* Y2Hf2N3 (31-1) surface in C2/m: ML-r2SCAN r²SCAN adsorption energy of H -1.1 eV